Task: estimate the ML-r²SCAN result for NaGaSnO<sub>4</sub> in Pca2<sub>1</sub>, no. 29.
Answer: m<sub>h</sub> 5.3 m_0

Q: What does ML-r2SCAN+rVV10 give for KAgCdCl4 in P21/m?
A: The m<sub>h</sub> is 2.41 m_0.

Q: What does ML-r²SCAN give for Li<sub>2</sub>PbNpF<sub>8</sub> in Pmmm, no. 47?
A: The m<sub>h</sub> is 19.8 m_0.

Q: What does ML-r2SCAN+U give for ZnCd3F8 in C222?
A: The m<sub>h</sub> is 4.3 m_0.